# Machine-learning estimates for materials that may not exist

[ML-r²SCAN+rVV10] U₃PaRb₄S₁₂ [No. 229]: E_f = -1.7 eV atom⁻¹
[ML-r²SCAN] Ga₄Na₂RbCsH₁₆ [No. 5]: E_f = -0.2 eV atom⁻¹